Rough figures, taken from calculations and perturbed at random

m-ZrO2, Nb occupying one Zr site in the first coordination shell of the Cl-on-O substitution | approximate HSE06 | 0/-1 level, VBM-referenced 5.1 eV
monoclinic HfO2, O_i-O_i complex | approximate HSE06 (remark: O_i–O_i(0) is lower with its parts further apart) | transition level above valence band (0/-2) 2.6 eV
theta-Al2O3 (C2/m), Hf_Al-V_O complex | approximate HSE06 (remark: at or just beyond a band edge in HSE06) | energy of the -1/-3 transition above the valence band top 6.46 eV
4H-SiC (P63mc), Ti on Si's site next to a vacancy of C | approximate HSE06 | +2/+1 level relative to the VBM 0.81 eV
quartz (SiO2) (P3221), Ge on Si's site next to interstitial O | approximate HSE06 | thermodynamic charge transition level (+2/+1) from the valence band 1.07 eV